Compound; Method; Remark; Static dielectric constant
a-Hf-B-O (cation ratio Hf:B = 60:40); ML-DFT-r2SCAN; a learned potential made the glass; 12.7
amorphous Pb-doped Ta₂O₅ (24 cation % Pb); ML-DFT-r2SCAN; a learned potential made the glass; 20.4
a-(Al₀.₈₃B₀.₀₉Y₀.₀₈)₂O₃; ML-DFT-r2SCAN; a learned potential made the glass; 8.9
amorphous germanium-silicon-selenium (26 at.% Ge, 28 at.% Si and 46 at.% Se); ML-DFT-r2SCAN; a learned potential made the glass; 11.8
a-Zr-Nb-O (cation ratio Zr:Nb = 70:30); ML-DFT-r2SCAN; a learned potential made the glass; 24.0
a-Na₂₈.₄Zr₁₄.₂Bi₆.₄O₄₈.₄N₂.₅; ML-DFT-r2SCAN; a learned potential made the glass; 14.9
amorphous germanium-antimony-selenium-sulfur (15 at.% Ge, 37 at.% Sb, 21 at.% Se and 27 at.% S); ML-DFT-r2SCAN; a learned potential made the glass; 20.6
a-La-Si-O (cation ratio La:Si = 66:34); ML-DFT-r2SCAN; a learned potential made the glass; 18.0
amorphous Nb84Ti16 oxide; ML-DFT-r2SCAN; a learned potential made the glass; 25.5
a-Zr-Zn-O (cation ratio Zr:Zn = 55:45); ML-DFT-r2SCAN; a learned potential made the glass; 20.4
amorphous Si57Cu43 oxynitride with 17% N; ML-DFT-r2SCAN; a learned potential made the glass; 7.14
a-Mg-Hf-Al-In-O (cation ratio Mg:Hf:Al:In = 51:23:17:9); ML-DFT-r2SCAN; a learned potential made the glass; 13.0